Values estimated by a neural network for possibly hypothetical materials (not simulated directly)

At the ML-r2SCAN with HSE06's shift level, amorphous W–Zr–O (21.5 at.% W, 4.7 at.% Zr and 73.8 at.% O) (remark: a learned potential made the glass; this method failed a lab check) shows an estimated Tauc gap of 4.07 eV. At the ML-r2SCAN with HSE06's shift level, amorphous P$_{3}$S$_{7}$ (remark: a learned potential made the glass; this method failed a lab check) shows an estimated Tauc gap of 2.75 eV.